Si0.52Ca0.48O0.389N0.754 glass | ML-r2SCAN+rVV10 (remark: a learned potential made the glass) | elastic modulus 119 GPa
CuAsO3 (No. 51) | ML-r2SCAN+rVV10 | E_f -1.00 eV/atom